Estimates for ideal, clean interfaces

Task: estimate the estimated r2SCAN+rVV10 result for Pbam PbZrO3(100) on P4/nmm LaOCl(001).
Answer: ideal work of separation 0.61 J/m^2

Q: What does estimated r2SCAN+rVV10 give for Pm-3m AuZn(111) on Fd-3m Ge(110) (remark: this method failed a lab check: work of separation)?
A: The ideal work of separation is 1.9 J/m^2.

Task: estimate the estimated r2SCAN+rVV10 result for t-HfO$_{2}$ (001) with a β-Co (111) overlayer (remark: this method failed a lab check: work of separation).
Answer: ideal work of separation 1.42 J/m^2

Task: estimate the estimated r2SCAN+rVV10 result for MnTiO$_{3}$ (0001) with an In (101) overlayer (remark: this method failed a lab check: work of separation).
Answer: ideal work of separation 0.88 J/m^2

Q: What does estimated r2SCAN+rVV10 give for PdAs$_{2}$ (110) with a RuAl (110) overlayer?
A: The ideal work of separation is 2.85 J/m^2.

Q: What does estimated r2SCAN+rVV10 give for GdSb (100) with a Ta$_{2}$C (0001) overlayer?
A: The ideal work of separation is 2.87 J/m^2.

Task: estimate the estimated r2SCAN+rVV10 result for La (111) in contact with rock salt-type NaF (110) (remark: this method failed a lab check: a work of adhesion's change between two substrates).
Answer: ideal work of separation 0.79 J/m^2

Q: What does estimated r2SCAN+rVV10 give for NbTe$_{2}$ (10$\bar{1}$) with a Nb (110) overlayer?
A: The ideal work of separation is 1.87 J/m^2.

Task: estimate the estimated r2SCAN+rVV10 result for TaAs$_{2}$ (10$\bar{1}$) with an In (101) overlayer.
Answer: ideal work of separation 1.15 J/m^2

Q: What does estimated r2SCAN+rVV10 give for InGaP$_{2}$ (100) [zincblende (110)] with an InP (100) overlayer?
A: The ideal work of separation is 1.54 J/m^2.

Q: What does estimated r2SCAN+rVV10 give for ZrW$_{2}$ (111) with a Co$_{2}$FeAl (100) overlayer?
A: The ideal work of separation is 5.21 J/m^2.

Task: estimate the estimated r2SCAN+rVV10 result for AlPO$_{4}$ (0001) with a Ta$_{2}$Si (112) overlayer (remark: this method failed a lab check: work of separation).
Answer: ideal work of separation 2.51 J/m^2